Estimates, from a fitted model

Columns: ML-estimated band gap [eV]; ML-estimated enthalpy of formation from the elements [eV per atom]; ML-estimated linear thermal expansion coefficient [10⁻⁶ K⁻¹]; ML-estimated compression modulus [GPa]
Na₆Al₂Ga₆Si₃As₁₄ | 1.6 -0.46 14.8 42.7
Nb0.8O4Ta1.2Y | 0.79 -3.01 6.7 180
GaAs0.14Sb0.86 | 0.64 -0.23 6.6 59
MnCr₂Se₄ | 1.1 -0.76 8.4 71
Eu₀.₀₀₁PbBr₀.₉₉₉F | 4.0 -1.71 26.6 40.8
Pt₀.₄₈₅Te₀.₄₈₅S₂ | 1.2 -0.19 15.6 29.4
NaCsO | 2.9 -1.33 28.7 29.3
SiTeOs | 1.0 -0.23 7.4 139
Rb3Ag4B7O14 | 3.3 -2.06 17.9 44.1
RbPrTe₂ | 2.2 -1.61 18.2 27.2
Li₆HoB₃Se₉ | 2.5 -1.02 17.3 29.1
Hf₀.₁₅Ti₀.₈₅O₂ | 3.2 -3.34 7.3 186
Tb2MnZnO6 [P21/c] | 2.1 -2.94 10.2 180
TbIO | 4.5 -3.00 17.4 40.7
NaLi₃O₂ | 6.0 -1.91 24.4 70
Ba₀.₂₅Ca₀.₇₅SrMo₂O₈ | 4.3 -2.66 12.8 71
ONi(CN)4 | 4.1 0.15 9.1 26.8
NaGdP₂O₆.₉₇Cl₀.₀₃ [P2₁/c, no. 14] | 6.6 -2.98 11.9 74
YbNbO₃.₆S₀.₄ | 3.6 -3.19 6.9 163
Ge0.21Te0.2Pb0.79Se0.8 | 0.36 -0.42 18.0 42.0
Ca₀.₆₈Sn₀.₃₂S | 2.3 -1.77 15.1 54
EuHgSnSe₄ | 1.8 -0.94 13.4 33.6
Ru₀.₉₂Si₀.₀₈S₂ | 1.5 -0.68 7.7 178
Sr₂ZnSbP | 1.0 -0.96 13.9 44.7